Machine-learning estimates for possibly hypothetical materials

We ran ML-r²SCAN+rVV10 on amorphous B5Co69Si26 (mass density 2.811 g cm⁻³) (remark: a learned potential made the glass) and found that its E_form is 0.11 eV/atom.

When amorphous As11Ge43Sb14Se32 is calculated with ML-r²SCAN+rVV10 (remark: a learned potential made the glass), the E_form is -0.02 eV/atom.

We ran ML-r²SCAN on amorphous B48C6Co46 (remark: a learned potential made the glass) and found that its E_form is 0.03 eV/atom.

We ran ML-r²SCAN+rVV10 on amorphous Hf0.58Al0.28La0.14O1.79 (remark: a learned potential made the glass) and found that its E_form is -3.62 eV/atom.

We ran ML-r²SCAN+rVV10 on amorphous Hf0.69Si0.31OxNy (N/(N+O) = 0.5) (remark: a learned potential made the glass) and found that its E_form is -2.46 eV/atom.

When amorphous In0.45Si0.35Ga0.2O1.675 is calculated with ML-r²SCAN+rVV10 (remark: a learned potential made the glass), the E_form is -2.26 eV/atom.

When amorphous Si0.81Ca0.19OxNy (N/(N+O) = 0.18) is calculated with ML-r²SCAN+rVV10 (remark: a learned potential made the glass), the E_form is -2.67 eV/atom.

When amorphous Ta0.98Al0.02O2.48 is calculated with ML-r²SCAN+rVV10 (remark: a learned potential made the glass), the E_form is -3.03 eV/atom.

When amorphous Al0.58Zn0.25W0.17O1.63 is calculated with ML-r²SCAN+rVV10 (remark: a learned potential made the glass), the E_form is -2.66 eV/atom.

We ran ML-r²SCAN+rVV10 on amorphous Sn41Ga29Zr18In12 oxide (remark: a learned potential made the glass) and found that its E_form is -2.17 eV/atom.

When amorphous Hf67Zr24Si9 oxide is calculated with ML-r²SCAN+rVV10 (remark: a learned potential made the glass), the E_form is -3.65 eV/atom.

We ran ML-r²SCAN+rVV10 on amorphous B0.33Ti0.28Ge0.2Zr0.19O1.835 (remark: a learned potential made the glass) and found that its E_form is -2.78 eV/atom.

When amorphous As6Se89Te5 is calculated with ML-r²SCAN+rVV10 (remark: a learned potential made the glass), the E_form is 0.09 eV/atom.

We ran ML-r²SCAN on amorphous Mo63Ni12Ti25 (remark: a learned potential made the glass) and found that its E_form is 0.15 eV/atom.

When amorphous La50Ta29Si21 oxide is calculated with ML-r²SCAN+rVV10 (remark: a learned potential made the glass), the E_form is -3.44 eV/atom.

When amorphous Fe66Ti23Zr7P4 is calculated with ML-r²SCAN (remark: a learned potential made the glass), the E_form is -0.04 eV/atom.

We ran ML-r²SCAN on amorphous B11Fe71La18 (remark: a learned potential made the glass) and found that its E_form is 0.12 eV/atom.

When amorphous Co66Fe22Nb12 is calculated with ML-r²SCAN (remark: a learned potential made the glass), the E_form is 0.08 eV/atom.

When amorphous Hf0.85K0.1Si0.05OxNy (N/(N+O) = 0.2) is calculated with ML-r²SCAN+rVV10 (remark: a learned potential made the glass), the E_form is -3.19 eV/atom.

We ran ML-r²SCAN+rVV10 on amorphous Ge48S42Te10 (remark: a learned potential made the glass) and found that its E_form is -0.12 eV/atom.

We ran ML-r²SCAN+rVV10 on amorphous Si93Y7 oxynitride with 59% N (remark: a learned potential made the glass) and found that its E_form is -1.81 eV/atom.

We ran ML-r²SCAN+rVV10 on amorphous Sb23Ga5Se72 (remark: a learned potential made the glass) and found that its E_form is -0.14 eV/atom.

When amorphous Zn69Sn18Ga13 oxide is calculated with ML-r²SCAN+rVV10 (remark: a learned potential made the glass), the E_form is -1.67 eV/atom.

We ran ML-r²SCAN+rVV10 on amorphous Ga0.54Sn0.25Zn0.21O1.52 (remark: a learned potential made the glass) and found that its E_form is -1.85 eV/atom.